Estimates, from a fitted model

Each compound, then its ML-estimated formation energy [eV atom⁻¹]
V$_{11}$Ni$_{4}$Sn$_{9}$ | -0.19
RbClO$_{2}$ | -0.8
ZrW3Se3F16 | -2.5
LuGaO$_{3}$ | -3.1
Cs$_{7}$CuSn$_{3}$Br$_{18}$Cl$_{3}$ | -1.5
KCdH3 | -0.13
OsSi3 | -0.18
H₂MnMoO₅ | -1.7
RhOF | -1.3
DyF₃O₄Te₂ | -2.4
Co$_{7}$Sb$_{2}$S$_{12}$ | -0.49
ZnP | -0.30
aluminium oxyfluoride (P4/nmm, #129) | -3.7
Zn$_{3}$IBr$_{7}$ | -0.9
Ca$_{3}$PrTa$_{3}$C$_{3}$O$_{18}$ | -2.8
terbium ruthenate | -2.5
Li4Yb2Ti2S9 | -1.8
ordered Hf$_{0.625}$Zr$_{0.375}$ (P6$_{3}$/mcm, #193) | -0.07
CoPb7 | 0.05
H$_{2}$Si | 0.06
bromine chloride | -0.12
Rb3TeF | -1.9
MgF$_{3}$ | -3.0
Gd$_{0.92}$Pr$_{0.08}$CoO$_{2.968}$ | -2.6